Machine-learning estimates, not calculations

hexagonal ruthenium(101̄0)/orthorhombic titanium monoboride (001) interface by ML-r2SCAN+rVV10 → work of separation 5.36 J/m²
cubic indium phosphide (100)/orthorhombic barium titanate (100) interface by ML-r2SCAN+rVV10 → work of separation 1.23 J/m²
hexagonal titanium(101̄1)/monoclinic tantalum triselenide (101̄) interface by ML-r2SCAN+rVV10 → work of separation 2.84 J/m²
trigonal discandium carbide (0001)/hexagonal vanadium aluminum carbide (0001) interface by ML-r2SCAN+rVV10 → work of separation 3.47 J/m²
P63/mmc Ta2GaC(0001) on Pnma CaH2(001) by ML-r2SCAN+rVV10 (remark: this method failed a lab check: work of separation) → work of separation 1.68 J/m²
orthorhombic chromium monoboride (010)/orthorhombic palladium monogermanide (101) interface by ML-r2SCAN+rVV10 → work of separation 3.52 J/m²
Pt₃Sn(111)/B-terminated aluminium diboride-structured scandium diboride (0001) interface by ML-r2SCAN+rVV10 (remark: this method has passed no lab check, and failed one on pairs that react) → work of separation 3.67 J/m²
cubic niobium nitride (100)/cubic Pd₃Sn(100) interface by ML-r2SCAN+rVV10 → work of separation 2.58 J/m²
rhombohedral LaCuO₂(112̄0)/rhombohedral RbSmO₂(0001) interface by ML-r2SCAN+rVV10 → work of separation 0.34 J/m²
P4/mmm TiAlN2(001) [rock salt (100)] on Fm-3m CaS(100) by ML-r2SCAN+rVV10 (remark: this method failed a lab check: work of separation) → work of separation 0.84 J/m²
tetragonal Sr₃Ti₂O₇(001)/orthorhombic Cu₂CdSiSe₄(010) interface by ML-r2SCAN+rVV10 → work of separation 0.41 J/m²
hexagonal yttrium diboride (101̄1)/cubic NdHg(111) interface by ML-r2SCAN+rVV10 → work of separation 2.2 J/m²
cubic lanthanum(111)/monoclinic Ir₄Si₅(101̄) interface by ML-r2SCAN+rVV10 → work of separation 3.39 J/m²
Pm-3m YbIn(110) on Pm-3m Ti3AlC(110) by ML-r2SCAN+rVV10 → work of separation 2.92 J/m²
I-4 Cu2ZnSnS4(100) on Pm-3m TlBr(100) by ML-r2SCAN+rVV10 → work of separation 0.26 J/m²
cubic titanium nickel tin (110)/cubic zinc selenide (110) interface by ML-r2SCAN+rVV10 → work of separation 1.98 J/m²
trigonal SrMg₂Sb₂(0001)/rhombohedral RbSmS₂(0001) interface by ML-r2SCAN+rVV10 → work of separation 0.21 J/m²
tetragonal dicobalt boride (110)/cubic vanadium nitride (100) interface by ML-r2SCAN+rVV10 → work of separation 3.33 J/m²
potassium(110)/wolframite-structured indium tantalate (010) interface by ML-r2SCAN+rVV10 (remark: this method failed a lab check: a work of adhesion's change between two substrates) → work of separation 1.25 J/m²
P6/mmm YB2(10-11) on P-3m1 HfS2(0001) by ML-r2SCAN+rVV10 (remark: this method failed a lab check: work of separation) → work of separation 1.21 J/m²
cubic LaPb₃(100)/tetragonal indium(001) interface by ML-r2SCAN+rVV10 → work of separation 1.21 J/m²
rhombohedral Zr₃O(0001)/tetragonal pentatantalum trisilicide (110) interface by ML-r2SCAN+rVV10 → work of separation 4.11 J/m²
cubic Co₂MnGa(110)/monoclinic Ti₈Se₃(001) interface by ML-r2SCAN+rVV10 → work of separation 3.32 J/m²
Ni(001) on ZnF2(100) (rutile structure) by ML-r2SCAN+rVV10 (remark: this method has passed no lab check, and failed one on pairs that react) → work of separation 1.05 J/m²